CsYCdTe3 [#63] by ML-r2SCAN+rVV10 → vibrational energy at 0 K 17 meV atom⁻¹